These calculated values have been blurred a little, so none is exact

According to approximate HSE06 hybrid DFT, the phosphorus–sulfur complex (P(Si)–S(C)) in 4H-SiC (space group P6₃mc) has an association energy (neutral pair from neutral constituents, isolated defects minus complex) of 1.14 eV.
According to approximate HSE06 hybrid DFT, the strontium–zirconium complex (Sr(Hf)–Zr(Hf)) in monoclinic HfO₂ (remark: the host may rearrange around Sr_Hf(0)) has an association energy (neutral pair from neutral constituents, isolated defects minus complex) of -0.98 eV.
At the approximate HSE06 hybrid DFT level, the phosphorus–vacancy complex (P(Ge)–V(O)) in α-quartz GeO₂ (space group P3₁21) shows an association energy ((P(Ge)–V(O))¹⁺ formed from P(Ge)¹⁺ + V(O)⁰, isolated defects minus complex) of -0.93 eV.
At the approximate HSE06 hybrid DFT level, the boron–zirconium complex (B(Si)–Zr(Si)) in low quartz (SiO₂) (remark: the host may rearrange around B_Si–Zr_Si(+1)) shows an association energy ((B(Si)–Zr(Si))¹⁺ formed from B(Si)¹⁺ + Zr(Si)⁰, isolated defects minus complex) of 0.22 eV.
According to approximate HSE06 hybrid DFT, the carbon–gallium complex (C(O)–Gaᵢ) in beta-Ga₂O₃ has an association energy (neutral pair from neutral constituents, isolated defects minus complex) of 3.35 eV.
According to approximate HSE06 hybrid DFT, C on Al's site next to Si on Al's site in α-Al2O3 (space group R-3c) has an association energy (neutral pair from neutral constituents, isolated defects minus complex) of 3.72 eV.
According to approximate HSE06 hybrid DFT, the titanium–yttrium complex (Ti(Al)–Y(Al)) in wurtzite AlN has an association energy ((Ti(Al)–Y(Al))⁰ formed from Ti(Al)⁰ + Y(Al)⁰, isolated defects minus complex) of 0.34 eV.
According to approximate HSE06 hybrid DFT, Ga on Zn's site next to N on O's site in InGaZnO4 (space group P2/m) (an ordered alloy) has an association energy ((Ga(Zn)–N(O))¹⁺ formed from Ga(Zn)¹⁺ + N(O)⁰, isolated defects minus complex) of 0.54 eV.
According to approximate HSE06 hybrid DFT, the yttrium–yttrium complex (Y(Zr)–Y(Zr)) in ZrSiO₄ (space group I4₁/amd) has an association energy (neutral pair from neutral constituents, isolated defects minus complex) of 0.83 eV.
According to approximate HSE06 hybrid DFT, the gallium–magnesium complex (Ga(Ti)–Mg(Ti)) in rutile (TiO₂) (remark: sensitive to the host's soft mode; the host may rearrange around Ga_Ti–Mg_Ti(+2)) has an association energy ((Ga(Ti)–Mg(Ti))²⁺ formed from Ga(Ti)¹⁺ + Mg(Ti)⁰ + h⁺, isolated defects minus complex) of 0.53 eV.
At the approximate HSE06 hybrid DFT level, the hafnium–vacancy complex (Hf(Zr)–V(Zr)) in baddeleyite (ZrO₂) (remark: the host may rearrange around Hf_Zr–v_Zr(0); Hf_Zr–v_Zr can rearrange into a lower defect; the host may rearrange around v_Zr(0); v_Zr can rearrange into a lower defect) shows an association energy (neutral pair from neutral constituents, isolated defects minus complex) of 0.02 eV.
At the approximate HSE06 hybrid DFT level, Sr on La's site next to a vacancy of La in hexagonal La2O3 (space group P-3m1) (remark: Sr_La–v_La(+1) can rearrange into a lower defect; the host may rearrange around Sr_La–v_La(+1); a lower state of Sr_La–v_La(+1) may be missing; the host may rearrange around Sr_La(+1); the host may rearrange around v_La(0)) shows an association energy (Fermi level at the host's own trapped hole's level, isolated defects minus complex) of 1.87 eV.
At the approximate HSE06 hybrid DFT level, the bismuth–bismuth complex (Bi(Si)–Bi(Si)) in diamond cubic Si shows an association energy ((Bi(Si)–Bi(Si))¹⁺ formed from Bi(Si)⁰ + Bi(Si)¹⁺, isolated defects minus complex) of -0.09 eV.
According to approximate HSE06 hybrid DFT, the gallium–tungsten complex (Ga(Hf)–W(Hf)) in HfZrO₄ (space group Pc) (ordered alloy) (remark: some electrons of Ga_Hf–W_Hf(-7) may be the host's own; Ga_Hf–W_Hf(-7) may not be converged; the host may rearrange around Ga_Hf–W_Hf(-7); some electrons of Ga_Hf(-3) may be the host's own; the host may rearrange around Ga_Hf(-3); some electrons of W_Hf(-4) may be the host's own; a level of Ga_Hf–W_Hf may be missing) has an association energy ((Ga(Hf)–W(Hf))⁷⁻ formed from Ga(Hf)³⁻ + W(Hf)⁴⁻, isolated defects minus complex) of -0.45 eV.
At the approximate HSE06 hybrid DFT level, the silicon–silicon complex (Si(Y)–Si(Y)) in cubic Y₂O₃ shows an association energy (Fermi energy at mid-gap, isolated defects minus complex) of 0.63 eV.
According to approximate HSE06 hybrid DFT, the silicon–hydrogen complex (Si(Hf)–Hᵢ) in zircon-type HfSiO₄ has an association energy ((Si(Hf)–Hᵢ)¹⁺ formed from Si(Hf)⁰ + Hᵢ¹⁺, isolated defects minus complex) of 1.22 eV.
At the approximate HSE06 hybrid DFT level, Si on Al's site next to Te on As's site in zinc-blende AlAs (space group F-43m) shows an association energy ((Si(Al)–Te(As))²⁺ formed from Si(Al)¹⁺ + Te(As)¹⁺, isolated defects minus complex) of -0.49 eV.
At the approximate HSE06 hybrid DFT level, the scandium–lithium complex (Sc(Ga)–Liᵢ) in wurtzite GaN shows an association energy (Fermi energy at the valence band edge, isolated defects minus complex) of -0.07 eV.
At the approximate HSE06 hybrid DFT level, the silicon–vacancy complex (Si(B)–V(B)) in hexagonal BN (remark: v_B can rearrange into a lower defect) shows an association energy ((Si(B)–V(B))¹⁻ formed from Si(B)⁰ + V(B)¹⁻, isolated defects minus complex) of 2.88 eV.